A fitted model's guesses for known or invented materials (not first-principles results).

[ML-r2SCAN+rVV10] (110)-oriented GeOSr3 surface (space group Pm-3m): ionization potential (IP) = 1.73 eV
[ML-DFT (r2SCAN)] KCoO3 (space group P6322), (0001) surface: ionization potential (IP) = 3.13 eV
[ML-DFT (r2SCAN)] (102)-oriented ordered ZnAs1.5P0.5 surface (space group P2_1): ionization potential (IP) = 5.09 eV
[ML-DFT (r2SCAN)] Na2Tl5Ag3Ba2Hg2S14 (space group C222), (100) surface: ionization potential (IP) = 5.39 eV
[ML-DFT (r2SCAN)] SmWN3 (space group R3c), (11-20) surface (remark: 4f levels left out): ionization potential (IP) = 5.64 eV
[ML-r2SCAN+rVV10] barium strontium manganese sulfide BaSrMnS3 (space group Pnma), (210) slab: ionization potential (IP) = 4.21 eV
[ML-DFT (r2SCAN)] barium vanadium selenide BaVSe4 (space group Pna2_1), (120) slab: ionization potential (IP) = 4.74 eV
[ML-DFT (r2SCAN)] GaSi2C2N (space group P3m1), (01-15) surface: ionization potential (IP) = 5.30 eV
[ML-DFT (r2SCAN)] rubidium thallium iodide Rb3TlI4 (space group R-3m), (01-18) slab: ionization potential (IP) = 5.52 eV
[ML-DFT (r2SCAN)] sodium zinc sulfide Na2ZnS2 (space group Ibam), (100) slab: ionization potential (IP) = 4.74 eV
[ML-DFT (r2SCAN)] (100)-oriented KO3SiTl surface (space group C2/m): ionization potential (IP) = 4.95 eV
[ML-DFT (r2SCAN)] ZnCaGaF7 (space group P21/c), (10-2) surface: ionization potential (IP) = 8.70 eV
[ML-r2SCAN+rVV10] samarium tin oxide Sm2SnO5 (space group C2/c), (20-1) slab (remark: 4f levels left out): ionization potential (IP) = 6.24 eV
[ML-r2SCAN+rVV10] Sr2HgSbP (space group P21), (101) surface: ionization potential (IP) = 3.50 eV
[ML-r2SCAN+U] (100)-oriented FeO7SbSr3 surface (space group I4mm): ionization potential (IP) = 4.36 eV
[ML-r2SCAN+rVV10] silver niobium selenide Ag3NbSe4 (space group P-43m), (110) slab: ionization potential (IP) = 4.72 eV